# Estimates from a network trained on simulations

With ML-DFT (r2SCAN), we obtain for a neutral Se vacancy in Cs3K2Al2Ga3Se10 (C2/m) (Se-rich) an E_f of 2.24 eV.